Learned estimates of DFT results for real and hypothetical materials (not first-principles results).

When Ho6WN6F6 in R-3 is calculated with ML-r2SCAN meta-GGA, the K0 is 149 GPa.